Q: What does ML-r2SCAN with HSE06's shift give for a-Sb₀.₃₄B₀.₁Te₀.₅₆ (remark: a learned potential made the glass; this method failed a lab check)?
A: The predicted E_Tauc is 0.8 eV.

Task: estimate the ML-r2SCAN with HSE06's shift result for a-Ge₀.₃₅Te₀.₅₁Se₀.₁₄ (remark: a learned potential made the glass; this method failed a lab check).
Answer: predicted E_Tauc 0.6 eV

Task: estimate the ML-r2SCAN with HSE06's shift result for a-Al₀.₄₆W₀.₄₄Si₀.₁O₂.₂₁ (remark: a learned potential made the glass; this method failed a lab check).
Answer: predicted E_Tauc 4.4 eV

Q: What does ML-r2SCAN with HSE06's shift give for a-Al₀.₅₄La₀.₂Hf₀.₁₉B₀.₀₇O₁.₅₉₅ (remark: a learned potential made the glass; this method failed a lab check)?
A: The predicted E_Tauc is 6.0 eV.

Task: estimate the ML-r2SCAN with HSE06's shift result for amorphous Al51Hf37Mg12 oxynitride with 31% N (remark: a learned potential made the glass; this method failed a lab check).
Answer: predicted E_Tauc 4.1 eV

Q: What does ML-r2SCAN with HSE06's shift give for a-GeHfOxNy (Ge:Hf = 51:49, O:N = 50:50) (remark: a learned potential made the glass; this method failed a lab check)?
A: The predicted E_Tauc is 3.4 eV.

Q: What does ML-r2SCAN with HSE06's shift give for a-W₀.₄₄Hf₀.₃₄Si₀.₂₂O₂.₄₄ (remark: a learned potential made the glass; this method failed a lab check)?
A: The predicted E_Tauc is 4.3 eV.

Q: What does ML-r2SCAN with HSE06's shift give for a-Ta₀.₄₂Y₀.₂₈Sn₀.₂₁Al₀.₀₉O₂.₀₂₅ (remark: a learned potential made the glass; this method failed a lab check)?
A: The predicted E_Tauc is 4.7 eV.

Q: What does ML-r2SCAN with HSE06's shift give for a-AlPOxNy (Al:P = 58:42, O:N = 64:36) (remark: a learned potential made the glass; this method failed a lab check)?
A: The predicted E_Tauc is 5.4 eV.

Task: estimate the ML-r2SCAN with HSE06's shift result for a-SiAlOxNy (Si:Al = 57:43, O:N = 94:6) (remark: a learned potential made the glass; this method failed a lab check).
Answer: predicted E_Tauc 6.2 eV

Q: What does ML-r2SCAN with HSE06's shift give for a-AlOxNy (O:N = 92:8) (remark: a learned potential made the glass; this method failed a lab check)?
A: The predicted E_Tauc is 5.1 eV.

Task: estimate the ML-r2SCAN with HSE06's shift result for amorphous Si72B28 oxynitride with 13% N (remark: a learned potential made the glass; this method failed a lab check).
Answer: predicted E_Tauc 6.2 eV